According to ML-r2SCAN, Sr2BiGa7 (P-4m2, no. 115) has a permittivity at 633 nm (ε1) of -0.4.